Estimated by a model fitted to DFT

We ran surrogate r2SCAN+rVV10 on Ir(111)/NbSi2(0001) (C40 type) (remark: this method has passed no lab check, and failed one on pairs that react) and found that its work of separation is 4.84 J/m².
When Cd(0001)/SnO2-terminated BaSnO3(001) (cubic perovskite type) is calculated with surrogate r2SCAN+rVV10 (remark: this method failed a lab check: a work of adhesion's change between two substrates), the work of separation is 1.03 J/m².
We ran surrogate r2SCAN+rVV10 on Sc(0001)/TiO2(101) (rutile structure) (remark: this method failed a lab check: a work of adhesion's change between two substrates) and found that its work of separation is 3.55 J/m².
We ran surrogate r2SCAN+rVV10 on Rh(111) on ZnF2(100) (rutile structure) (remark: this method has passed no lab check, and failed one on pairs that react) and found that its work of separation is 0.64 J/m².
When the rhombohedral GeTe(11-20)/Na3P(10-10) interface is calculated with surrogate r2SCAN+rVV10, the work of separation is 0.66 J/m².
We ran surrogate r2SCAN+rVV10 on the MgPd(111)/TiIr3(100) interface and found that its work of separation is 3.77 J/m².
We ran surrogate r2SCAN+rVV10 on the BaNb4O6(001)/BaNiO3(11-20) interface (remark: this method failed a lab check: work of separation) and found that its work of separation is 2.22 J/m².
When the cubic CuI(110)/ZnAl2O4(110) interface is calculated with surrogate r2SCAN+rVV10, the work of separation is 0.73 J/m².
We ran surrogate r2SCAN+rVV10 on the TaSi2(0001)/hexagonal NbN(10-10) interface and found that its work of separation is 2.84 J/m².
We ran surrogate r2SCAN+rVV10 on the Cu3Ge(001)/AgCd2GaS4(010) interface (remark: this method failed a lab check: work of separation) and found that its work of separation is 1.04 J/m².
When Pm-3m PdCu3(110) on P43212 ZnP2(001) is calculated with surrogate r2SCAN+rVV10 (remark: this method failed a lab check: work of separation), the work of separation is 2.19 J/m².
When the Nb(111)/HoRh(110) interface is calculated with surrogate r2SCAN+rVV10, the work of separation is 3.29 J/m².
When Fd-3m Ge(111) on P21/m PbTi3O7(001) is calculated with surrogate r2SCAN+rVV10, the work of separation is 1.26 J/m².
We ran surrogate r2SCAN+rVV10 on K(110)/Si-terminated RuSi(111) (caesium chloride type) (remark: this method has passed no lab check, and failed one on pairs that react) and found that its work of separation is 1.33 J/m².
We ran surrogate r2SCAN+rVV10 on the Ag(111)/Ca2Ta2O7(110) interface (remark: this method failed a lab check: work of separation) and found that its work of separation is 0.46 J/m².
When the TaSi2(0001)/Hf2Ge(112) interface is calculated with surrogate r2SCAN+rVV10, the work of separation is 3.64 J/m².
When the NiB(010)/CsGeI3(11-20) interface is calculated with surrogate r2SCAN+rVV10 (remark: this method failed a lab check: work of separation), the work of separation is 0.49 J/m².
We ran surrogate r2SCAN+rVV10 on the TaP(001)/ScSe(100) interface and found that its work of separation is 2.11 J/m².
When the ZrTe(11-20)/Ti5Si3(0001) interface is calculated with surrogate r2SCAN+rVV10, the work of separation is 2.8 J/m².
We ran surrogate r2SCAN+rVV10 on Pt(001) on LiYF4(112) (scheelite structure) (remark: this method failed a lab check: a work of adhesion's change between two substrates) and found that its work of separation is 0.51 J/m².
We ran surrogate r2SCAN+rVV10 on the Sc5Si3(0001)/NiSb(0001) interface and found that its work of separation is 3.35 J/m².
We ran surrogate r2SCAN+rVV10 on the Ni3Sn4(001)/Cu2S(101) interface (remark: this method failed a lab check: work of separation) and found that its work of separation is 1.19 J/m².
We ran surrogate r2SCAN+rVV10 on the NbTe2(10-1)/HfN(100) interface and found that its work of separation is 1.05 J/m².
When the PtGe2(101)/Ti3AlN(100) interface is calculated with surrogate r2SCAN+rVV10, the work of separation is 2.96 J/m².
When Fm-3m ZrN(100) on P4/mmm TaRu(111) is calculated with surrogate r2SCAN+rVV10, the work of separation is 3.04 J/m².
When the V3B2(100)/Ti2N(110) interface is calculated with surrogate r2SCAN+rVV10, the work of separation is 4.77 J/m².
When the LaS(100)/Si2N2O(010) interface is calculated with surrogate r2SCAN+rVV10 (remark: this method failed a lab check: work of separation), the work of separation is 1.9 J/m².
We ran surrogate r2SCAN+rVV10 on the CrB4(001)/Zr(0001) interface and found that its work of separation is 4.24 J/m².
We ran surrogate r2SCAN+rVV10 on the IrO2(100)/ZnGeN2(010) interface (remark: this method failed a lab check: work of separation) and found that its work of separation is 2.24 J/m².
When the SrO2(001)/Ca2Ge(001) interface is calculated with surrogate r2SCAN+rVV10, the work of separation is 1.62 J/m².
We ran surrogate r2SCAN+rVV10 on the Cu(111)/rhombohedral Al2O3(11-23) interface (remark: this method failed a lab check: work of separation) and found that its work of separation is 1.42 J/m².
We ran surrogate r2SCAN+rVV10 on the Ba2ZnAs2(010)/CuInSe2(110) interface and found that its work of separation is 0.7 J/m².